Surrogate-model predictions

estimated r2SCAN+rVV10 predicts that NiB(110)/Ge(111) (remark: this method failed a lab check: work of separation) has a work of separation of 2.35 J/m2.

estimated r2SCAN+rVV10 gives SiTe2(0001)/In(101) a work of separation of 0.72 J/m2.

estimated r2SCAN+rVV10 predicts that a Ni(001)/WB(112) stack (remark: this method has passed no lab check, and failed one on pairs that react) has a work of separation of 4.72 J/m2.

estimated r2SCAN+rVV10 gives YH2(111)/V2B3(111) a work of separation of 2.14 J/m2.

estimated r2SCAN+rVV10 predicts that CuInSe2(101)/tetragonal GeO2(110) has a work of separation of 0.89 J/m2.

estimated r2SCAN+rVV10 gives Co2FeGa(100)/HfRu(100) a work of separation of 4.79 J/m2.

estimated r2SCAN+rVV10 gives Hf2Te(100)/CaAg(010) a work of separation of 1.26 J/m2.

estimated r2SCAN+rVV10 predicts that Ta2Si(112)/BaAl2O4(0001) (remark: this method failed a lab check: work of separation) has a work of separation of 2.12 J/m2.

estimated r2SCAN+rVV10 gives P63/mmc YCuO2(11-22) on Fm-3m CaSe(100) a work of separation of 0.85 J/m2.

estimated r2SCAN+rVV10 predicts that Pm-3m TmAu(100) on P63/mmc La(0001) has a work of separation of 2.63 J/m2.

estimated r2SCAN+rVV10 predicts that Fm-3m Ag(100) on P4/nmm ZrSiS(001) has a work of separation of 0.95 J/m2.

estimated r2SCAN+rVV10 gives GaP(110)/DyNiSb(110) a work of separation of 1.42 J/m2.